Rough figures, taken from calculations and perturbed at random.

Based on approximate PBE0, the E(2+/0) - E_VBM for S on N's site next to S on N's site in BN (F-43m) is estimated at 5.7 eV.
The approximate r2SCAN meta-GGA result for the binding energy Eb (C_{N}⁻ + Zr_{Al}⁺ -> (C_{N}–Zr_{Al})⁰, energy released on pairing) of C on N's site next to Zr on Al's site in wurtzite AlN (P63mc) is about 0.96 eV.
The approximate HSE06 hybrid DFT prediction for the migration energy along [0 0 1] of interstitial Co diffusion in Si₂N₂O (Cmc2₁, orthorhombic, q = 0, unpaired electrons: 1) is 0.96 eV.
Within approximate r2SCAN (VASP, relaxed), the energy of segregation from the bulk for wide sample 4 of the a-Ti₀.₅₀(Si,Ge)0.50/Si₀.₅Ge₀.₅ junction with the S-on-Si defect at film site 9 (coordination shell: 6 Ti + 2 Ge) comes to -1.93 eV.
Approximate HSE06 hybrid DFT | the As–Be complex (As_{Si}–Be_{Si}) in 4H-SiC (P6₃mc) | binding energy Eb (neutral pair from neutral constituents, energy released on pairing) | 3.64 eV
For interstitial B diffusion in SiGe (F4̄3m, ordered zinc-blende, q = -1), the Em (3D) at the approximate HSE06 hybrid DFT level of theory is 0.82 eV.
